Estimated by a model fitted to DFT

ML-estimated HSE06 predicts that a Cu_Hf substitution paired with O substituting for Hf in monoclinic HfO2 has a fixed-charge binding energy for Cu_Hf(-2) + O_Hf(0) → Cu_Hf–O_Hf(-2) of 0.9 eV.

surrogate HSE06 predicts that the nearest-neighbour pair of Sb at a site normally held by C and Al occupying one Si site in 4H-SiC [P63mc] has a complex binding energy for total charge 0 of 0.59 eV.